Surrogate-model predictions

When the W_Hf substitutional defect in the first coordination shell of Nb occupying one Hf site in monoclinic HfO2 in P21/c is calculated with ML-predicted HSE06, the binding energy (positive if they attract) (between neutral defects) is 0.05 eV.